Surrogate-model predictions

orthorhombic Pd₃B(010)/tetragonal Ti₃Ge(101) interface by estimated r²SCAN+rVV10 -> work of separation 3.9 J/m²
anti-ThCr2Si2-type Gd₂BiO₂(001)/face-centered cubic Ac(110) interface by estimated r²SCAN+rVV10 -> work of separation 2.6 J/m²